Estimates, from a fitted model

# ML-estimated mean atomic volume [Å³]; ML-estimated highest Γ-point phonon frequency [cm⁻¹]; ML-estimated characteristic Debye temperature [K]; ML-estimated formation energy [eV per atom]
PH6C2SN3F4 11.18 3083 231 -0.84
Br4La7Mo11 23.3 269 209 -0.43
LiP2O4 12.91 1173 368 -2.31
Li13P7N13Cl9 13.43 1136 462 -1.25
H12Au2S3Br6O6 16.03 2796 161 -0.61
Te2Zn 27.6 192 210 -0.34
P-62m GdMgTl 25.7 204 236 -0.43
Sr3AsClO4 18.33 773 307 -2.75
RbBeCoF5 14.15 792 340 -2.99
Ba2TbO3 18.24 339 312 -3.06
C2/c (SbH4)2Cr2O7 11.11 2744 336 -1.15
Mo3H15Zr3S4As3 12.48 1667 330 -0.42
Ce3AlBr3 31.1 246 194 -1.49
LaRbW5CuO17 14.01 985 325 -2.31
EuIn 31.2 109 172 -0.58
I4/mmm DyFe9Mo3 13.36 332 410 -0.03
Hf2PbS2N2 17.39 589 276 -1.44
SrFe3Ge2 17.20 293 332 -0.28
InIS 31.8 339 149 -0.67
Ba6Li2Sb2P2O17 14.03 967 377 -2.85
CsLi7Si2O8 10.95 995 553 -2.64
Zn2GeCN4 12.54 1687 452 -0.27
AsSO5 12.98 1216 376 -1.39
Fd-3m Ni0.2717Mn0.0173Fe2.708O4 10.40 667 542 -1.66